Estimates for ideal, clean interfaces

I4/mmm NbGa3(112) on Cmcm ZrSi2(001)
functional: ML-predicted r2SCAN+rVV10
interfacial work of separation: 2.49 J m⁻²

Pm-3m HfRu(100) on P63/mmc Tc(10-10)
functional: ML-predicted r2SCAN+rVV10
interfacial work of separation: 4.85 J m⁻²

hexagonal NbN(10-12)/La2O2S(0001)
functional: ML-predicted r2SCAN+rVV10
remark: this method failed a lab check: work of separation
interfacial work of separation: 2.15 J m⁻²

P63/m Nb3Se4(10-10) on C2/m NbSb2(001)
functional: ML-predicted r2SCAN+rVV10
interfacial work of separation: 1.61 J m⁻²

TiGa3(101)/ZrSiO4(110)
functional: ML-predicted r2SCAN+rVV10
remark: this method failed a lab check: work of separation
interfacial work of separation: 1.17 J m⁻²

I4/mmm VNi3(112) on P42/mnm IrO2(100)
functional: ML-predicted r2SCAN+rVV10
interfacial work of separation: 4.05 J m⁻²

F-43m AlP(110) on P-3m1 CaCd2P2(0001)
functional: ML-predicted r2SCAN+rVV10
interfacial work of separation: 0.8 J m⁻²

TaS2(0001)/CuAu(110)
functional: ML-predicted r2SCAN+rVV10
interfacial work of separation: 1.22 J m⁻²